README: all listed values are machine-learned estimates of what the stated method would give and should not be cited as calculations or measurements. Some random noise has been added.

The short answer is that the ML-predicted HSE06 neutral-pair binding energy (positive when the pair is more stable than its separate neutral parts) for an extra C atom between lattice sites adjacent to interstitial O in anatase TiO2 is about 2.30 eV.
Result for the amorphous Ta0.9Nb0.1O2.5/Si(001) interface with the Zr_i defect (remark: an idealized interface; a learned potential made the glass), ML-predicted r2SCAN level, solute segregation energy (energy with the dopant at its preferred interface site less that with it in the semiconductor): -1.2 eV.
ML-predicted r2SCAN dopant segregation energy for a single Al atom replacing Si at an interface site in the TaPt3/Si(110) stack (remark: an idealized interface): -1.69 eV.
With exchange and correlation described by ML-predicted HSE06, the pair binding energy (energy of the isolated neutral defects minus that of the neutral pair) for a single Mo interstitial adjacent to an extra Al atom between lattice sites in cubic BN is 2.4 eV.
ML-predicted HSE06 | the 1NN complex of a single Cl atom replacing P with an extra Au atom between lattice sites in GaP (F-43m) | defect-pair binding energy (all species neutral, positive for attraction) | 1.66 eV
When a complex of substitutional P on the O site and the Cu-on-Ce substitution at nearest-neighbour separation in fluorite CeO2 is treated with ML-predicted HSE06, the defect-pair binding energy (all species neutral, positive for attraction) is about 4.60 eV.
The ML-predicted HSE06 prediction for the pair stabilization energy (energy saved by combining two neutral defects into a neutral complex) of substitutional Ga on the Ge site next to the S_Ge substitutional defect in SiGe (F-43m) is about 1.3 eV.
In ML-predicted HSE06, the pair binding energy (neutral charge states, negative if unbound) associated with the Cu-on-Zn substitution adjacent to an interstitial Pd atom in zinc-blende ZnTe is about 2.00 eV.
According to ML-predicted r2SCAN, the interfacial segregation energy for an interstitial Ni atom at the interface of Ge(110) with an overlayer of YSi (remark: an idealized interface) equals -1.7 eV.
The ML-predicted HSE06 prediction for the full dissociation energy (cost of separating the cluster into a vacancy and individual dopants, all neutral) of the Sn2MgV complex in Si is about 4.40 eV.
